The numbers that follow are not calculations or measurements: all are machine-learned estimates of what the specified method would give. Some random noise has been added.

The ML-estimated r2SCAN data give the impurity-modified work of separation for Au(001) deposited over 1/2 ML of Al on TiSi(110) (FeB type) (remark: not checked against measurements) as 1.83 J/m2.
According to ML-estimated r2SCAN+rVV10, the impurity-modified work of separation for Pt(001) on GaPO4(01-12) (berlinite type) with 3.7e14 atoms/cm² of O where the two meet (remark: this method failed a lab check: a work of adhesion's change between two substrates) equals 0.9 J/m2.
Entry for the Cr(110)/Sn-terminated Zr2SnC(0001) (211 MAX type) stack with Cr at a coverage of 0.38 ML between the layers (remark: not checked against measurements): ML-estimated r2SCAN relaxed adhesion energy (work per area to split the interface, minimized over which surface keeps the impurity) = 2.80 J/m2.
ML-estimated r2SCAN relaxed interfacial work of separation for Ir(111)/B-terminated VB2(0001) (aluminium diboride type) with an amount of O equivalent to 0.22 ML between film and substrate (remark: not checked against measurements): 1.82 J/m2.
Note on the interface between Sb(0001) and TaN-terminated Ta2N(-12-11) (ε-Fe2N type) containing 0.43 ML of Mg (remark: not checked against measurements): impurity-modified work of separation with ML-estimated r2SCAN is about 1.2 J/m2.
